# Predictions of a model fitted to DFT for possibly hypothetical materials (not calculations)

Within ML-HSE06 with spin-orbit coupling, Mg2HgSe2 in P3c1 is found to have an estimated bandgap of 1.28 eV. Th2FeC2 in I4/mmm was studied in ML-r2SCAN meta-GGA, where its estimated bandgap equals 0.00 eV.